orthorhombic Ta₂ZnO₆ (space group #62), interstitial zinc (Znᵢ) diffusion, ion charge: 2, path: the easiest | ML-r²SCAN on a learned potential's paths | migration energy 1.77 eV